Machine-learning estimates, not calculations

* Pm-3m MgAu(111) on P63/mmc Ti2AlC(0001): ML-r2SCAN+rVV10 work of separation 3.23 J m⁻²
* P21/m TaSe3(001) on Fm-3m Ca(111): ML-r2SCAN+rVV10 work of separation 2.16 J m⁻²
* Pm-3m ThTe(110) on Pnma NdRhO3(100): ML-r2SCAN+rVV10 (remark: this method failed a lab check: work of separation) work of separation 4.02 J m⁻²
* Fd-3m LaPt2(110)/P31c Si3N4(10-10) interface: ML-r2SCAN+rVV10 (remark: this method failed a lab check: work of separation) work of separation 3.34 J m⁻²
* Fm-3m Au(100)/R-3m KHoS2(0001) interface: ML-r2SCAN+rVV10 (remark: this method failed a lab check: work of separation) work of separation 0.39 J m⁻²
* C2/m Sr2Ru3O10(10-1)/P4/mmm FePd(001) interface: ML-r2SCAN+rVV10 work of separation 5.11 J m⁻²
* Fm-3m CoSi2(111)/Pm-3m TiTc(100) interface: ML-r2SCAN+rVV10 work of separation 5.23 J m⁻²
* Im-3m Ta(100) on Pm-3m TlCl(100): ML-r2SCAN+rVV10 (remark: this method failed a lab check: work of separation) work of separation 1.23 J m⁻²